Predictions of a model fitted to DFT for possibly hypothetical materials (not calculations).

When Ag₂BaHf₄ in P4₂/mnm, no. 136 is calculated with ML-r²SCAN, the absorptive part of the interband relative permittivity at 3 eV is 13.
We ran ML-r²SCAN on CGe₆Ta₁₀ in P3̄1m, no. 162 and found that its elastic modulus c44 is 103 GPa.
When AsCrEu₂O₃Sc in P4/nmm, no. 129 is calculated with ML-r²SCAN, the Debye-averaged speed of sound is 3.1 km/s.
When Sr7H5Cl2O2Tc in P21/m is calculated with ML-r2SCAN+rVV10 shifted to the HSE06 gap, the refractive index at a wavelength of 589 nm is 2.4.
We ran ML-r2SCAN+rVV10 on IPTe in C2/m, no. 12 and found that its zero-point vibrational energy (ZPVE) is 25 meV atom⁻¹.
We ran ML-r2SCAN+U on MgO₂₆Rh₂Si₄V₆ in Immm, no. 71 and found that its Pugh's ratio B/G is 1.9.
When BaGeMg₃N₄ in Cm, no. 8 is calculated with ML-r²SCAN, the intensity of the strongest IR band is 1352 km/mol.
We ran ML-r2SCAN+rVV10 with HSE06 band edges on a Se vacancy in Al₂Se₂Te in P1, no. 1 (remark: further charges may be stable) and found that its (1-/0) thermodynamic transition level below the conduction band edge is 0.8 eV.
When F₇MnNd in P2₁/c, no. 14 is calculated with ML-r2SCAN+U, the minimal lattice thermal conductivity (k_min) is 1.0 W/m·K.
When Be₈O₇S₂₁Ta₈ in P1̄, no. 2 is calculated with ML-r²SCAN, the valence-band separation Ev1 − Ev2 is 0.03 eV.
We ran ML-r²SCAN on Ge9Si in Imm2 and found that its Pugh's ratio B/G is 1.3.
We ran ML-r²SCAN on CoGa₂Rh in P6̄2m, no. 189 and found that its bulk modulus is 178 GPa.